| crystal | theory | remark | static dielectric constant ε_0 |
|---|---|---|---|
| a-Zr0.54Nb0.46O2.23 | ML-r²SCAN | a learned potential made the glass | 23.5 |
| amorphous Si53In47 oxynitride with 61% N | ML-r²SCAN | a learned potential made the glass | 13.4 |
| amorphous In47Sn37Zn10W6 oxide | ML-r²SCAN | a learned potential made the glass | 15.9 |
| amorphous silicon calcium oxynitride (Ca/(Si+Ca) = 0.24, N/(N+O) = 0.1) | ML-r²SCAN | a learned potential made the glass | 6.61 |
| a-Si0.69Mg0.31O1.69 | ML-r²SCAN | a learned potential made the glass | 5.58 |
| a-Zr0.57W0.26Ca0.17O2.09 | ML-r²SCAN | a learned potential made the glass | 17.6 |
| amorphous Si47Mo53 at 1.778 g/cm³ | ML-r²SCAN | a learned potential made the glass | 16.3 |
| amorphous La47Mo34Al19 oxide | ML-r²SCAN | a learned potential made the glass | 17.4 |
| a-Al0.53Hf0.29Y0.18O1.65 | ML-r²SCAN | a learned potential made the glass | 13.6 |
| a-Sn0.56Ga0.37Zn0.07O1.74 | ML-r²SCAN | a learned potential made the glass | 13.7 |
| amorphous tantalum hafnium zirconium oxynitride (Hf/(Ta+Hf+Zr) = 0.26, Zr/(Ta+Hf+Zr) = 0.09, N/(N+O) = 0.43) | ML-r²SCAN | a learned potential made the glass | 25.3 |
| a-As0.45Te0.37S0.18 | ML-r²SCAN | a learned potential made the glass | 19.4 |
| a-In0.62Ga0.32Sn0.06Ox | ML-r²SCAN | a learned potential made the glass | 14.8 |
| a-Bi0.43Zr0.36Hf0.21O1.78 | ML-r²SCAN | a learned potential made the glass | 24.4 |
| a-Ta0.68Zr0.32O2.34 | ML-r²SCAN | a learned potential made the glass | 20.1 |
| a-Sb0.3Se0.19S0.51 | ML-r²SCAN | a learned potential made the glass | 18.4 |